Estimated by a model fitted to DFT

surrogate r2SCAN+rVV10 predicts that a BiInO3(010) [Pna2_1]/GeO2(100) [P4_2/mnm] stack has an ideal work of separation (W_sep) of 0.94 J/m². surrogate r2SCAN+rVV10 gives a Nb5N6(0001) [P6_3/mcm]/Ti6O(0001) [P-31c] stack an ideal work of separation (W_sep) of 4.86 J/m².